Estimates from a network trained on simulations for possibly hypothetical materials (not simulated directly):

Q: What does ML-r²SCAN with HSE06 band edges give for the O self-interstitial in Ba3(AsO4)2 [R-3m] (remark: further charges may be stable)?
A: The donor level (+1/0) above Ev is 1.40 eV.